Learned estimates of DFT results for known or invented materials:

amorphous Al39Mg34Si27 oxide; ML-r²SCAN (remark: a learned potential made the glass); estimated E_gap (incl. tail states): 4.09 eV
Ga0.6Sc0.26Al0.14OxNy glass (N/(N+O) = 0.34); ML-r²SCAN (remark: a learned potential made the glass); estimated E_gap (incl. tail states): 2.67 eV
Si33.6Ti2.3Al1.9O37.3N24.9 glass; ML-HSE06 (remark: a learned potential made the glass); estimated E_gap (incl. tail states): 3.24 eV
Sc18.5La17.3Si2.4Ti1.2O60.7 glass; ML-r²SCAN (remark: a learned potential made the glass); estimated E_gap (incl. tail states): 3.87 eV